These calculated values have been blurred a little, so none is exact

approximate DFT-HSE06 run on monoclinic hafnium oxide (P2₁/c), Ca-Ta pair (Ca_Hf–Ta_Hf) (remark: the host may rearrange around Ca_Hf–Ta_Hf(+1)) finished: (+/-) thermodynamic transition level above the valence band edge = 1.01 eV